Machine-learning estimates, not calculations

o-hafnia (space group #29), substitutional N on the O site complexed with the N interstitial
functional: ML-estimated HSE06 hybrid DFT
Eb (positive if bound) for neutral defects: 1.8 eV